Neural-network predictions for known or invented materials (not simulated directly).

Compound & Symmetry & Case & Method & Result \\
\hline
Na$_{2}$LiNpS$_{4}$ & P-1 & - & ML-r2SCAN+rVV10 & mean lattice thermal conductivity with one isotope of each element at 300 K by the Boltzmann equation in r2SCAN 1.63 W/(m K) \\
MgMnS2O7 & C2 & at 300 K & ML-r2SCAN+U & isotopically pure lattice thermal conductivity 1.76 W/(m K) \\
RhBSe2 & I-42d & at 300 K & ML-r²SCAN & isotopically pure lattice thermal conductivity 10.9 W/(m K) \\
K$_{2}$SmReN$_{4}$ & P-3 & - & ML-r²SCAN & mean lattice thermal conductivity with one isotope of each element at 300 K by the Boltzmann equation in r2SCAN 2.14 W/(m K) \\
La2MnZrO6 & P21/c & at 300 K & ML-r2SCAN+U & isotopically pure lattice thermal conductivity 3.09 W/(m K) \\
MgCdO2 & R-3m & at 300 K & ML-r²SCAN & isotopically pure lattice thermal conductivity 9.3 W/(m K) \\
LaAsTe & Pnma & temperature: 300 & ML-r²SCAN & mean lattice thermal conductivity with one isotope of each element at 300 K by the Boltzmann equation in r2SCAN 4.1 W/(m K) \\
trirutile ZnTa$_{2}$O$_{6}$ & - & T/K = 300 & ML-r2SCAN+U & isotopically pure lattice thermal conductivity 4.2 W/(m K) \\
V$_{2}$(TeO$_{4}$)$_{3}$ & C2/c & T/K = 300 & ML-r2SCAN+U & isotopically pure lattice thermal conductivity 2.91 W/(m K) \\
AgHg$_{2}$AlTe$_{4}$ & Pc & temperature: 300 & ML-r2SCAN+rVV10 & mean lattice thermal conductivity with one isotope of each element at 300 K by the Boltzmann equation in r2SCAN 0.38 W/(m K) \\
MgCdZn$_{2}$S$_{4}$ & P-4m2 & - & ML-r2SCAN+rVV10 & mean lattice thermal conductivity with one isotope of each element at 300 K by the Boltzmann equation in r2SCAN 11.3 W/(m K) \\
Ga$_{2}$PdW$_{3}$Se$_{2}$S$_{16}$ & P-1 & T/K = 300 & ML-r2SCAN+rVV10 & isotopically pure lattice thermal conductivity 3.7 W/(m K) \\
C$_{15}$H$_{11}$BrO$_{2}$S & P-1 & T/K = 300 & ML-r²SCAN & isotopically pure lattice thermal conductivity 1.39 W/(m K) \\
Rb$_{2}$MnCS$_{4}$ & I-42m & T/K = 300 & ML-r²SCAN & isotopically pure lattice thermal conductivity 0.87 W/(m K) \\
CdGa$_{4}$As$_{4}$Se & Cm & temperature: 300 & ML-r²SCAN & mean lattice thermal conductivity with one isotope of each element at 300 K by the Boltzmann equation in r2SCAN 10.4 W/(m K) \\
MnSe & Cmcm & T/K = 300 & ML-r²SCAN & isotopically pure lattice thermal conductivity 2.68 W/(m K) \\